However they are worded, all statements below give machine-learned estimates of the named method's results, not calculations or measurements. Some random noise has been added.

In the case of one Ta atom in an interstitial position captured by a vacancy left by a missing N atom in orthorhombic Si2N2O, the pair binding strength (energy by which the neutral pair lies below its separate neutral constituents) from estimated HSE06 is 4.2 eV.
The entry for the Zr_i defect next to substitutional Cl on the O site in Cu2O (Pn-3m) records the estimated HSE06 association energy (energy released on pairing, with all species neutral) as 0.65 eV.
Property: neutral-pair binding energy; system: SrTiO3 (I4/mcm) containing a single Bi atom replacing Sr and Mo at an interstitial site as nearest neighbours; estimated HSE06 value: 1.8 eV.
The estimated HSE06 functional places the pair stabilization energy (energy saved by combining two neutral defects into a neutral complex) for the nearest-neighbour pair of a single Ni interstitial and a single C atom replacing O in wurtzite BeO at 6.5 eV.
Estimated HSE06 puts the pair binding strength (energy by which the neutral pair lies below its separate neutral constituents) for the Co interstitial as a nearest neighbour of Cu occupying one Zr site in ZrSiO4 at about 6.6 eV.
Turning to an interstitial Pt atom with a single Ba atom replacing Si as its nearest neighbour in β-Si3N4 (remark: all defects neutral), the estimated HSE06 defect-pair binding energy amounts to about 5.92 eV.
This section concerns La at a site normally held by Hf next to the W-on-Zr substitution in Hf0.5Zr0.5O2 in hafnia's polar orthorhombic form, with Hf and Zr in alternate (001) planes (remark: all defects neutral), whose defect-pair binding energy in estimated HSE06 is about 1.4 eV.
The estimated HSE06 value of the neutral-pair binding energy for interstitial H immediately neighbouring Br occupying one O site in rock-salt MgO is 0.4 eV.
The binding energy (energy released when two neutral defects form a neutral pair) for Be on the B sublattice adjacent to the Bi-on-As substitution in zinc-blende BAs, according to estimated HSE06, is 0.32 eV.
Note that the estimated HSE06 pair binding energy (energy of the isolated neutral defects minus that of the neutral pair) for the 1NN complex of Cl substituting for O with a single O interstitial in cuprite Cu2O is 1.9 eV.
The binding energy (neutral pair relative to its separate neutral parts, positive if bound) for the nearest-neighbour pair of Ta substituting for Te and a vacancy left by a missing Mo atom in monolayer MoTe2, according to estimated HSE06, is 3.19 eV.
If estimated HSE06 is used for an extra Ag atom between lattice sites and one Mg atom in place of a host Ge atom side by side in quartz-type GeO2 (remark: all defects neutral), the resulting defect-defect binding energy is about 5.3 eV.
For O on the As sublattice and the Be_Al substitutional defect on neighbouring sites in zinc-blende AlAs (remark: all defects neutral), the defect-pair binding energy at the estimated HSE06 level of theory is 2.4 eV.
If you need the neutral-pair binding energy for an interstitial F atom paired with an extra Sc atom between lattice sites at nearest-neighbour distance in rock-salt MgO, estimated HSE06 gives 7.8 eV.
At the estimated HSE06 level, the pair stabilization energy (energy saved by combining two neutral defects into a neutral complex) for Li occupying one Zn site and Ni occupying one Zn site in adjacent positions in the ZnS lattice is 3.1 eV.
Within estimated HSE06, the defect-defect binding energy for monoclinic ZrO2 with a single Ag atom replacing Zr sitting right next to an interstitial Fe atom (remark: all defects neutral) comes to 5.1 eV.
